Crystal	Theory	Remark	Volumetric mass density [g/cc]
amorphous Zr69B18Sr13	ML-r²SCAN	a learned potential made the glass	5.46
amorphous Ta₀.₆₄Hf₀.₂₈Zr₀.₀₈O₂.₃₂	ML-r²SCAN+rVV10	a learned potential made the glass	7.94
amorphous Co58Al29Si13	ML-r²SCAN	a learned potential made the glass	6.47
amorphous Zn₀.₄₈Ge₀.₃₆Si₀.₁₆O₁.₅₂	ML-r²SCAN+rVV10	a learned potential made the glass	4.46
amorphous Hf65Mg18Nb12Cu5 oxide	ML-r²SCAN+rVV10	a learned potential made the glass	7.96
amorphous N₀.₄₉Zr₀.₄₇Si₀.₀₄	ML-r²SCAN	a learned potential made the glass	5.93
amorphous S45Si35Zn20 oxide	ML-r²SCAN+rVV10	a learned potential made the glass	2.88
amorphous Ti₀.₆₇Nb₀.₂₅Zn₀.₀₈O₂.₀₄	ML-r²SCAN+rVV10	a learned potential made the glass	4.25